Neural-network predictions for materials that may not exist (not calculations):

* amorphous Si60Mg20Ba20 oxide: ML-DFT (r2SCAN) (remark: a learned potential made the glass) static relative permittivity εr 7.6
* largely disordered Al3Rh on amorphous HfO2: ML-DFT (r2SCAN) (remark: a learned potential made the glass) unrelaxed W_sep 2.39 J/m^2
* BaSr4Pd7S4 (barium strontium palladium sulfide) (space group Cm): ML-r2SCAN+rVV10 formation enthalpy -1.20 eV atom⁻¹
* CdSe0.375S0.625/InAs heterostructure on a (001) AlP substrate: ML-HSE06+SOC (remark: this method failed a lab check) band offset VBM(first layer) − VBM(second layer) -1.32 eV
* Ag3Ru in contact with ZrO2, with 4.5 O/nm² at the interface: ML-DFT (r2SCAN) (remark: a learned potential made the glass) unrelaxed W_sep 2.44 J/m^2
* PbTe (lead telluride) (space group Fm-3m), point defect Tl_Pb: ML-hybrid DFT (HSE06) (remark: further charges may be stable) (0/-) CTL above the VBM 0.02 eV
* amorphous Te0.41Ge0.31Se0.28: ML-r2SCAN+rVV10 (remark: a learned potential made the glass) mass per unit volume 4.94 g/cm³
* Fe-Cu-Ni-Ru compound Fe3Cu7NiRu21 (space group P2/m), (001) surface plane: ML-DFT (r2SCAN) surface energy per unit area 1.83 J/m^2